Estimates, from a fitted model

ML-estimated bandgap [eV]
Ni0.85V2S0.55Se3.45 = 0.28
Ce3AsS5Br2 = 2.30
Na3ScO4 = 3.74
Li3TbV0.1P1.9O8 = 4.68
Rb2TbTeI2Br7 = 2.16
Zn0.6Mg0.4Te = 2.69
Na9Bi13Se24 = 0.62
CaRuRh2O6 = 0.52
Ba8Si4O15 = 6.24
AlH0.95Li0.05O2 = 7.77
Ge0.99Sn0.01Se = 1.15
La2.55Nd0.45CuSiS7 = 2.53
Eu2NBr = 1.36
Ga1.8Cu0.69S2.31 = 2.32
Sr5(Bi7O13)2 = 2.80
C2/m SbTeBr = 1.38
GeOsS = 1.22
RbMnCuSb2S5 = 1.54
AgSiGaO4 = 4.04
AgHg2InSe4 = 0.43
Cmcm BaMgOS = 4.21
Hf0.5Ti0.5Se2 = 0.31
SnSb0.2Bi3.8Te7 = 0.19
Ba2C3 = 2.44